Surrogate-model predictions

{"compound": "P63/mmc Ti2InN(0001) on R-3m Ba2PCl(0001)", "method": "ML-r2SCAN+rVV10", "remark": "this method failed a lab check: work of separation", "work of interfacial separation [J/m2]": 1}
{"compound": "rock-salt KI(110) on top of monoclinic ZrS3(001)", "method": "ML-r2SCAN+rVV10", "work of interfacial separation [J/m2]": 0.2}
{"compound": "tetragonal Ba2CaWO6(110) on top of tetragonal PrSF(001)", "method": "ML-r2SCAN+rVV10", "work of interfacial separation [J/m2]": 0.8}
{"compound": "L12 VRh3(100) on top of tetragonal TaP(001)", "method": "ML-r2SCAN+rVV10", "work of interfacial separation [J/m2]": 5.3}